All results below come from a machine-learned surrogate that estimates what the named method would give; none is a calculation or measurement. Some random noise has been added.

At the estimated HSE06 level, the sequential binding energy (energy with which the preformed neutral cluster holds one further neutral interstitial) for α-germanium containing one Hf atom in an interstitial position attached to a dopant-vacancy complex of composition B2V is 5.1 eV.
Modelling Mn<sub>Si</sub>–Sn<sub>Si</sub> in elemental silicon (Si) with estimated HSE06, one finds that the pairing energy (neutral pair from neutral constituents, energy released on pairing) is about 0.7 eV.
When the (Li_Ge–Be_Si) defect complex in zincblende SiGe (F-43m, No. 216, ordered alloy phase) is treated with estimated HSE06, the binding energy (positive if they attract) (between neutral defects) is 1.4 eV.
Checked the estimated HSE06 pair binding energy (neutral defects, energy released on pairing) for the chromium-zinc pair (Cr(i)–Zn(Si)) in Si-I and got 1.9 eV.
The entry for a vacancy of Si next to interstitial Pd in zinc-blende SiGe (F-43m, an ordered alloy) records the estimated HSE06 E$_b$ (neutral pair from neutral constituents, positive = bound) as 3.1 eV.
For a pair made of Ag incorporated on the Si sublattice and C incorporated on the Si sublattice in zinc-blende SiGe (F-43m, ordered alloy), the estimated HSE06 binding energy (positive if they attract) (between neutral defects) is 0.1 eV.
